Rough figures, taken from calculations and perturbed at random

approximate HSE06 gives Ag substituting for Zn adjacent to the Al-on-Zn substitution in sphalerite (ZnS) a binding energy for all-neutral constituents of 3.36 eV.
approximate HSE06 gives As substituting for N and As on the N sublattice side by side in wurtzite GaN an equilibrium binding energy at the conduction band's bottom of 0.3 eV.
approximate HSE06 predicts that the Sb_Si-Ni_i complex in silicon has a binding energy for all-neutral constituents of -0.26 eV.
approximate HSE06 gives a single Zr atom replacing La with an interstitial H atom as its nearest neighbour in hexagonal La2O3 (remark: a level of Zr_La(0) may be missing) a binding energy for all-neutral constituents of 3.81 eV.